Estimates from a network trained on simulations.

- Mo4TcSiB2 [C2]: ML-r2SCAN Pugh ratio (K/G) 2.11
- C$_{4}$H$_{12}$AlN [P2$_{1}$/c]: ML-r2SCAN+rVV10 Pugh ratio (K/G) 1.86
- SrCr$_{3}$N$_{4}$ [R$\bar{3}$m]: ML-r2SCAN Pugh ratio (K/G) 1.53
- GaPO4 [I-4]: ML-r2SCAN+rVV10 Pugh ratio (K/G) 1.254
- CuGe12H14BrN12 [P63mc]: ML-r2SCAN+rVV10 Pugh ratio (K/G) 1.89
- AgC$_{2}$Te$_{4}$ [Pm]: ML-r2SCAN+rVV10 Pugh ratio (K/G) 2.10
- Sr2PtHf2 [C2/m]: ML-r2SCAN Pugh ratio (K/G) 1.97
- NiAl$_{3}$ [Cmcm]: ML-r2SCAN Pugh ratio (K/G) 1.80